- Na$_{3}$Ba$_{2}$CaBiSb$_{2}$ (space group No. 38): ML-r2SCAN shifted to the HSE06 gap+SOC refractive index for 589 nm light polarised parallel to the c-axis 3.92
- La$_{2}$CrUO$_{6}$ (space group No. 87): ML-r2SCAN+U shifted to the HSE06 gap refractive index for 589 nm light polarised parallel to the c-axis 2.31
- YScGa2TeSe2S (space group R3m): ML-r2SCAN shifted to the HSE06 gap refractive index for 589 nm light polarised parallel to the c-axis 3.62
- Ti$_{2}$CoRhSb$_{2}$ (space group No. 6): ML-r2SCAN shifted to the HSE06 gap+SOC refractive index for 589 nm light polarised parallel to the c-axis 5.79
- NaInGeO4 (space group Pnma): ML-r2SCAN shifted to the HSE06 gap refractive index for 589 nm light polarised parallel to the c-axis 1.80
- Ca$_{3}$Al$_{2}$P$_{4}$ (space group No. 58): ML-r2SCAN shifted to the HSE06 gap refractive index for 589 nm light polarised parallel to the c-axis 3.11
- NaTmSiO4 (space group Pnma): ML-r2SCAN shifted to the HSE06 gap refractive index for 589 nm light polarised parallel to the c-axis 1.69
- Li$_{4}$MgN$_{3}$H$_{3}$ (space group No. 44): ML-r2SCAN shifted to the HSE06 gap refractive index for 589 nm light polarised parallel to the c-axis 1.85